{"compound": "Mg4Cd7Te3S8", "space_group": "Fdd2", "system": "interstitial Cd", "method": "ML-HSE06 hybrid DFT", "remark": "further charges may be stable", "(1+/0) thermodynamic transition level above the valence band edge [eV]": 1.8}
{"compound": "YNbO4", "space_group": "I41/a", "system": "Zr on Y's site", "method": "ML-HSE06 hybrid DFT", "remark": "further charges may be stable", "(1+/0) thermodynamic transition level above the valence band edge [eV]": 4.5}
{"compound": "BiAgS2", "space_group": "Pnma", "system": "Bi-on-Ag antisite defect (Bi_Ag)", "method": "ML-r2SCAN+rVV10 with HSE06 band edges", "remark": "further charges may be stable", "(1+/0) thermodynamic transition level above the valence band edge [eV]": 1.5}
{"compound": "SnS2", "space_group": "P-3m1", "system": "Sn-site Nb (Nb_Sn)", "method": "ML-DD-RSH-CAM", "remark": "further charges may be stable", "(1+/0) thermodynamic transition level above the valence band edge [eV]": 1.3}
{"compound": "ZnZrN2", "space_group": "P3m1", "system": "Nb on Zr's site", "method": "ML-r2SCAN with HSE06 band edges", "remark": "further charges may be stable", "(1+/0) thermodynamic transition level above the valence band edge [eV]": 2.3}
{"compound": "Cs3IO5", "space_group": "Cmcm", "system": "O-site F (F_O)", "method": "ML-HSE06 hybrid DFT", "remark": "further charges may be stable", "(1+/0) thermodynamic transition level above the valence band edge [eV]": 1.8}
{"compound": "Ti2V3S6", "space_group": "R-3", "system": "interstitial V", "method": "ML-r2SCAN with HSE06 band edges", "remark": "further charges may be stable", "(1+/0) thermodynamic transition level above the valence band edge [eV]": 0.9}
{"compound": "ScVO4", "space_group": "I4_1/amd", "system": "O-site Mn (Mn_O)", "method": "ML-HSE06 hybrid DFT", "remark": "further charges may be stable", "(1+/0) thermodynamic transition level above the valence band edge [eV]": 3.2}